Formula	Symmetry	System	Method	Remark	Result
P6/mmm YSi2(11-20) on R-3m Bi4Te3(10-11)	-	-	ML-r²SCAN+rVV10	this method failed a lab check	interface separation energy 0.83 J/m^2
Ca4SnS5	I4/mmm	-	ML-HSE	-	estimated band gap E_g 0.86 eV
hexagonal WSi₂N₄	P6₃/mmc	-	ML-r²SCAN, quasi-harmonic to first order	-	r²SCAN orientation-averaged coefficient of linear thermal expansion at room temperature 4.7 10⁻⁶/K
tetragonal KAg₂NbS₄	I-42m	-	ML-r²SCAN	-	static dielectric constant ε_0 9.0
Pd (111) deposited on HfO₂ (210) (polar orthorhombic hafnia structure)	-	-	ML-r²SCAN+rVV10 with HSE06 band edges	-	n-type Schottky barrier 3.38 eV
monoclinic Y₃Au₂Zn₄	C2/m	-	ML-r²SCAN	-	modulus of elasticity in shear 34.7 GPa
CaZnSn	P63mc	(10-10) surface	ML-r²SCAN	-	surface energy σ 1.04 J/m^2
rhombohedral ZnCO₃	R-3c	interstitial hydrogen, under the most favorable growth conditions for the defect	ML-r²SCAN with HSE06 band edges	further charges may be stable	formation energy with the Fermi level at midgap 1.84 eV
ML GeS on a Pb (111) electrode	-	-	ML-r²SCAN+rVV10	-	unrelaxed separation energy per unit area 0.45 J/m^2
TiSiBOx glass (Ti:Si:B = 51:30:19)	-	-	ML-r²SCAN+rVV10	a learned potential made the glass	formation energy per atom (E_form) -3.03 eV atom⁻¹
La (111) deposited on Ti₅Si₃ (10−10) (Mn5Si3 type)	-	-	ML-r²SCAN+rVV10	this method failed a lab check	work of interfacial separation per unit area 2.72 J/m^2
monoclinic BaCuF₆	C2/m	neutral barium vacancy, Ba-rich	ML-r²SCAN+U	-	formation energy E_f 13.89 eV
K-Zr-O-N glass (cation ratio K:Zr = 81:19, N/(N+O) = 0.51)	-	-	ML-r²SCAN	a learned potential made the glass	static relative permittivity ε_r 12.4
NiAl2O4	Fd-3m	-	ML-r²SCAN	-	effective mass of a hole (m*_h) 3.03 m0
Nb₃Ir/InP (110) metal-semiconductor junction	-	-	ML-r²SCAN with HSE06 band edges	this method failed a lab check	n-type Schottky barrier 0.33 eV
orthorhombic RbO (001)/tetragonal BaMoO₄ (001) junction	-	-	ML-r²SCAN+rVV10	this method failed a lab check	interface separation energy 0.26 J/m^2
Al2V3GaRh18	C2/m	(131) surface	ML-RPBE	-	adsorption energy of atomic hydrogen at the GGA-RPBE level -0.60 eV
Ca (001) deposited on NaF (001) (rock salt type)	-	-	ML-r²SCAN+rVV10	this method failed a lab check	work of interfacial separation per unit area 0.27 J/m^2
Sb–Te–S glass (50 at.% Sb, 37 at.% Te and 13 at.% S)	-	-	ML-r²SCAN with HSE06's shift	a learned potential made the glass; this method failed a lab check	estimated Tauc-plot optical bandgap 0.57 eV
Al4SiC2	P21/c	(100) surface	ML-RPBE	-	adsorption energy of atomic carbon at the GGA-RPBE level 2.81 eV
fcc Pt (111)/hexagonal SrP (10-10) junction	-	-	ML-r²SCAN+rVV10	this method failed a lab check	interface separation energy 2.81 J/m^2
GdBe3Si7Ni14	Amm2	-	ML-r²SCAN	-	free-carrier plasma frequency 2.64 eV
amorphous Si46Hf39Cu15 oxynitride with 20% N	-	-	ML-r²SCAN+rVV10	a learned potential made the glass	formation energy per atom (E_form) -2.69 eV atom⁻¹
La2NiAuC	P4/mmm	-	ML-r²SCAN+rVV10	-	estimated band gap E_g 0.00 eV